Approximate values from a learned model (not calculations).

Task: estimate the ML-r²SCAN+rVV10 result for amorphous B₂₃Si₁₄.₂Al₄.₆O₃₄.₉N₂₃.₃ (remark: a learned potential made the glass).
Answer: density 2.25 g/cm³

Q: What does ML-r²SCAN with HSE06 band edges give for P_S in Ca₂AgBiS₄ (No. 42) (optimal growth conditions for forming the defect) (remark: further charges may be stable)?
A: The formation energy with Fermi level in mid gap is 1.54 eV.

Task: estimate the ML-r²SCAN+rVV10 result for KScIn₃Ga₂Cl₁₃ (No. 148).
Answer: estimated band gap 3.37 eV

Task: estimate the ML model of an optimally tuned hybrid with spin-orbit coupling result for SrLaAlGeO₆ (No. 216).
Answer: estimated band gap 6.21 eV

Q: What does ML-r²SCAN+rVV10 give for Pnma Ni2Si(001) on Pnma SrHfO3(001) (remark: this method failed a lab check)?
A: The work of separation is 1.84 J/m².

Q: What does ML-r²SCAN+rVV10 give for CsBaLaAl₂In₂Cl₁₄ (No. 15)?
A: The hole mass is 6.9 m_e.

Q: What does ML-r²SCAN+rVV10 give for K₂(H₂PO₃)₂(C₂O₄) (No. 15)?
A: The hole mass is 17.7 m_e.

Q: What does ML-DFT-r2SCAN give for Y₄NiSn₈ (No. 25)?
A: The energy of formation is -0.60 eV per atom.